Machine-learning estimates, not calculations

formula; space group; case; method; result
θ-Al2O3; -; nearest-neighbor K_Al–Be_Al pair; ML-HSE06; E_bind (> 0 is attractive) for (Be_Al–K_Al)^{-3} formed from Be_Al^{-1} + K_Al^{-2} -0.5 eV
Ga1 In1 O4 Zn1; P2/m, no. 10; nearest-neighbor O_i–Ta_Zn pair, an ordered alloy; ML-estimated HSE06; E_bind (> 0 is attractive) for (Ta_Zn–O_i)^{0} formed from Ta_Zn^{+2} + O_i^{-2} 2.37 eV
diamond cubic Si; Fd-3m; Ag on Si's site next to Al on Si's site; ML-predicted HSE06; E_bind (> 0 is attractive) for (Ag_Si–Al_Si)^{0} formed from Ag_Si^{+1} + Al_Si^{-1} 1.21 eV
zircon-type HfSiO4; -; nearest-neighbor Hf_Si–C_O pair; ML-estimated HSE06; E_bind (> 0 is attractive) for (C_O–Hf_Si)^{-2} formed from C_O^{-2} + Hf_Si^{0} 0.45 eV
Ge; -; nearest-neighbor Ge_i–Sb_Ge pair; ML-predicted HSE06; E_bind (> 0 is attractive) for (Sb_Ge–Ge_i)^{+3} formed from Sb_Ge^{+1} + Ge_i^{+2} -0.49 eV
α-quartz SiO2; P3221; interstitial Fe next to interstitial Li; ML-predicted HSE06; E_bind (> 0 is attractive) for (Fe_i–Li_i)^{+2} formed from Fe_i^{+1} + Li_i^{+1} -1.11 eV
Hf1 O2; Pca2_1, no. 29; nearest-neighbor Y_Hf–In_Hf pair; estimated HSE06; E_bind (> 0 is attractive) for neutral pair from neutral constituents 0.75 eV
O1 Zn1; -; nearest-neighbor Ni_Zn–Na_Zn pair; ML-predicted HSE06; E_bind (> 0 is attractive) for (Na_Zn–Ni_Zn)^{-1} formed from Na_Zn^{-1} + Ni_Zn^{0} 0.09 eV
4H-SiC; -; nearest-neighbor C_Si–Bi_C pair; ML-predicted HSE06; E_bind (> 0 is attractive) for (Bi_C–C_Si)^{0} formed from Bi_C^{0} + C_Si^{0} 2.13 eV
bromellite (BeO); -; nearest-neighbor W_Be–P_O pair; ML-predicted HSE06; E_bind (> 0 is attractive) for neutral pair from neutral constituents 4.77 eV
Se1 Zn1; -; nearest-neighbor H_i–O_Se pair; ML-estimated HSE06; E_bind (> 0 is attractive) for (O_Se–H_i)^{-1} formed from O_Se^{0} + H_i^{-1} 0.62 eV
C; Fd-3m; interstitial C next to interstitial Cu; ML-predicted HSE06; E_bind (> 0 is attractive) for E_F at midgap 2.99 eV
zinc-blende GaAs; F-43m; Ag on Ga's site next to Sc on Ga's site; estimated HSE06; E_bind (> 0 is attractive) for E_F at midgap 0.02 eV
rutile GeO2; P4_2/mnm, no. 136; nearest-neighbor Ge_i–Cl_i pair; surrogate HSE06; E_bind (> 0 is attractive) for (Cl_i–Ge_i)^{+5} formed from Cl_i^{+1} + Ge_i^{+4} -0.81 eV
O4 Si1 Zr1; I4_1/amd, no. 141; nearest-neighbor Ni_i–F_O pair; ML-predicted HSE06; E_bind (> 0 is attractive) for (F_O–Ni_i)^{-2} formed from F_O^{-1} + Ni_i^{-1} 0.59 eV
rhombohedral LaAlO3; R-3c, no. 167; nearest-neighbor I_O–Be_Al pair; ML-HSE06; E_bind (> 0 is attractive) for (Be_Al–I_O)^{0} formed from Be_Al^{-1} + I_O^{+1} 1.17 eV
zinc-blende CdTe; F-43m; Se on Te's site next to Zr on Cd's site; ML-HSE06; E_bind (> 0 is attractive) for neutral pair from neutral constituents 0.25 eV
h-BN; P6_3/mmc, no. 194; nearest-neighbor Li_i–Be_B pair; ML-estimated HSE06; E_bind (> 0 is attractive) for neutral pair from neutral constituents 6.03 eV
Ga1 Sb1; -; nearest-neighbor Hf_Ga–F_Sb pair; ML-predicted HSE06; E_bind (> 0 is attractive) for (F_Sb–Hf_Ga)^{-1} formed from F_Sb^{-2} + Hf_Ga^{+1} 1.33 eV
monoclinic ZrO2; P2_1/c, no. 14; nearest-neighbor Sr_Zr–Mn_Zr pair; surrogate HSE06; E_bind (> 0 is attractive) for E_F at the CBM -0.64 eV
β-Si3N4; P63/m; I on N's site next to Zr on Si's site; ML-predicted HSE06; E_bind (> 0 is attractive) for (I_N–Zr_Si)^{+1} formed from I_N^{+1} + Zr_Si^{0} 1.37 eV
rutile TiO2; P42/mnm; interstitial Cu next to interstitial K; estimated HSE06; E_bind (> 0 is attractive) for (Cu_i–K_i)^{+4} formed from Cu_i^{+3} + K_i^{+1} -0.01 eV
2H-MoS2; P6_3/mmc, no. 194; nearest-neighbor N_i–W_Mo pair; ML-HSE06; E_bind (> 0 is attractive) for (W_Mo–N_i)^{+1} formed from W_Mo^{0} + N_i^{+1} 0.09 eV
cubic Y2O3; Ia-3; Fe on Y's site next to Zr on Y's site; ML-HSE06; E_bind (> 0 is attractive) for (Fe_Y–Zr_Y)^{0} formed from Fe_Y^{-1} + Zr_Y^{+1} 0.46 eV
wurtzite AlN; P63mc; Be on Al's site next to Lu on Al's site; ML-predicted HSE06; E_bind (> 0 is attractive) for (Be_Al–Lu_Al)^{0} formed from Be_Al^{0} + Lu_Al^{0} 0.27 eV
wurtzite GaN; P63mc; Re on Ga's site next to interstitial F; surrogate HSE06; E_bind (> 0 is attractive) for (Re_Ga–F_i)^{+1} formed from Re_Ga^{+2} + F_i^{-1} 1.25 eV
HfZrO4; Pc; Re on Zr's site next to a vacancy of Hf, an ordered alloy; ML-predicted HSE06; E_bind (> 0 is attractive) for (Re_Zr–V_Hf)^{-7} formed from Re_Zr^{-3} + V_Hf^{-4} -1.19 eV
In1 P1; -; nearest-neighbor V_P–Hf_In pair; surrogate HSE06; E_bind (> 0 is attractive) for (Hf_In–V_P)^{0} formed from Hf_In^{+1} + V_P^{-1} 0.44 eV
monoclinic Ga2O3; -; nearest-neighbor Si_Ga–Fe_Ga pair; ML-HSE06; E_bind (> 0 is attractive) for (Fe_Ga–Si_Ga)^{+1} formed from Fe_Ga^{0} + Si_Ga^{+1} 0.02 eV
rutile SnO2; P4_2/mnm, no. 136; nearest-neighbor Be_i–Ta_Sn pair; ML-predicted HSE06; E_bind (> 0 is attractive) for neutral pair from neutral constituents -0.47 eV
tetragonal SrTiO3; -; defect pair of a vanadium interstitial defect and an Y-for-Sr substitution; surrogate HSE06; E_bind (> 0 is attractive) for (Y_Sr–vanadium_i)^{+2} formed from Y_Sr^{+1} + vanadium_i^{+1} 0.05 eV
cubic Sc2O3; Ia-3; Ti on Sc's site next to Zr on Sc's site; ML-predicted HSE06; E_bind (> 0 is attractive) for (Ti_Sc–Zr_Sc)^{+2} formed from Ti_Sc^{+1} + Zr_Sc^{+1} -0.15 eV